Estimates, from a fitted model

Table. ML-estimated band gap [eV].
Nd3WBr3O6 | 3.3
Ga0.1La0.9YO3 | 5.7
KNaLaNbS5 | 2.5
FeC5ClO5 | 4.2
Rb2I6O | 1.3
I-4 GaAgHg2Se4 | 0.62
Bi3Sb4Br3O9 | 2.6
Rb6Dy21S34Cl | 2.4
P213 TePtI | 1.0
Rb0.99Cs0.01SiBiS4 | 2.1
Bi1.98Y0.02S3 | 1.2
HgAlPSe | 1.7
YBiAs1.67P0.33O8 | 3.9
CoIrO6Sm2 | 0.45
Tb3Si2BrO8 | 6.0
Sn0.2Ge0.8Se | 1.0
TlAg0.2Na0.8O2 | 2.1
BaHf0.9Zr0.1N2 | 2.1
Ga4S5 | 2.8
P212121 CsGdS4Sn | 2.8
Sm2MnZnO6 (P21/c, No. 14) | 2.1
CrCu0.25Ag0.75P2S6 | 1.3
Y2HfSe5 | 0.9
Ba0.96Sr0.04Se (Fm-3m, No. 225) | 3.5